Machine-learning estimates

We ran ML-DFT-r2SCAN on FeAl7 (Fm-3m) and found that its elastic stiffness constant C$_{12}$ is 67 GPa. When Mg$_{3}$Ta$_{18}$S$_{25}$ (Amm2, no. 38) is calculated with ML-DFT-r2SCAN, the elastic stiffness constant C$_{12}$ is 65 GPa. When Y$_{2}$Gd$_{2}$O$_{7}$ (Fd-3m, no. 227) is calculated with ML-r2SCAN+U, the elastic stiffness constant C$_{12}$ is 104 GPa. When Ca2Mg5Pd8O22(OH)2 (C2/m) is calculated with ML-DFT-r2SCAN, the elastic stiffness constant C$_{12}$ is 89 GPa. When AgSrGeS4 (Imma) is calculated with ML-DFT-r2SCAN, the elastic stiffness constant C$_{12}$ is 30 GPa. When Dy$_{2}$Co$_{3}$Si$_{5}$ (C2/c, no. 15) is calculated with ML-DFT-r2SCAN, the elastic stiffness constant C$_{12}$ is 101 GPa. We ran ML-r2SCAN+rVV10 on Pd5SnSe2 (I4/mmm) and found that its elastic stiffness constant C$_{12}$ is 53 GPa. When YSn$_{3}$S$_{6}$ (Pbam, no. 55) is calculated with ML-DFT-r2SCAN, the elastic stiffness constant C$_{12}$ is 27 GPa.